Neural-network predictions for real and hypothetical materials (not calculations).

Ca₂Se₄SrY (P2/m, no. 10) / ML-r2SCAN+rVV10 / formation energy -2.24 eV per atom
amorphous SiCOH (atomic ratio Si:C:O:H = 61:30:4:5, 2.171 g/cm3) / ML-r2SCAN (remark: a learned potential made the glass) / static dielectric constant 12.8
CuC₃NH₄I homobilayer / ML-r2SCAN+rVV10 (remark: this method failed a lab check) / work of separation 0.224 J/m²
amorphous Te–Si–Al–O (28.6 at.% Te, 3 at.% Si, 2 at.% Al and 66.3 at.% O) / ML-r2SCAN+rVV10 (remark: a learned potential made the glass) / formation energy -1.35 eV/atom
Cd4Zn11CrSe16 (I222), (010) surface / ML-r2SCAN / surface energy 0.41 J/m²
ML PtS₂ contacted by VN(100) / ML-r2SCAN+rVV10 with HSE06 band edges (remark: this method failed a lab check) / electron barrier 0.65 eV
Cr₃IrO₆ (R3, no. 146) / ML-r2SCAN / bulk modulus 247 GPa
amorphous Hf–Al–Zr–La–O–N (23.2 at.% Hf, 9.4 at.% Al, 5.3 at.% Zr, 2.8 at.% La, 27.3 at.% O and 32 at.% N) / ML-r2SCAN+rVV10 (remark: a learned potential made the glass) / density 7.89 g/cm³
Te₃Y₂ (Pnma, no. 62) / ML-HSE06+D3 / estimated band gap 0.42 eV
AgF₄Pd (C2/m, no. 12) / ML-r2SCAN (remark: without LO-TO splitting) / highest zone-center phonon frequency 514 cm⁻¹
Au₂GeHgS₃Se (Cm, no. 8), (001) slab / ML-r2SCAN / ionization potential 5.63 eV
V2ZnGaGe2 (R3m) / ML-PBEsol / shear modulus 63 GPa
Ba₂Ca₈Mg (P4/mmm, no. 123) / ML-r2SCAN / shear modulus 8.2 GPa
Ba4IrO6 (R-3c) / ML-r2SCAN0 / formation energy -2.41 eV per atom
Ag₂S₅Sb₄ (R3, no. 146) / ML-r2SCAN+rVV10 / bulk modulus 27.8 GPa
amorphous Mo47Ta43Zr10 oxide / ML-r2SCAN with HSE06's shift (remark: a learned potential made the glass; this method failed a lab check) / estimated Tauc gap 4.07 eV